Surrogate-model predictions

| Compound | Method | Remark | Work of separation [J/m²] |
|---|---|---|---|
| Fm-3m Pd(111) on P63/mmc Os(10-11) | estimated r²SCAN+rVV10 | - | 5.3 |
| tetragonal Ti2N (210) on tetragonal Mo2B (211) | estimated r²SCAN+rVV10 | - | 4.3 |
| hexagonal AuSn (10-11) on tetragonal TiAl (110) | estimated r²SCAN+rVV10 | - | 2.5 |
| Pm-3m PbTiO3(110) on F-43m AlP(110) | estimated r²SCAN+rVV10 | - | 2.1 |
| Cmcm TaB(010) on Fm-3m TbAs(100) | estimated r²SCAN+rVV10 | - | 2.7 |
| B-terminated MgB2 (0001) with a Bi (0001) overlayer | estimated r²SCAN+rVV10 | this method has passed no lab check, and failed one on pairs that react | 1.4 |
| P63/mmc Tb(0001) on Fm-3m TiN(100) | estimated r²SCAN+rVV10 | - | 2.4 |
| cubic Nb3Te (100) on monoclinic Ni3Sn4 (100) | estimated r²SCAN+rVV10 | - | 3.6 |